Calculated results with some random noise added

N on O's site next to Sc on Hf's site in monoclinic HfO2 was studied in approximate HSE06, where its binding energy with pair and constituents neutral equals 1.42 eV.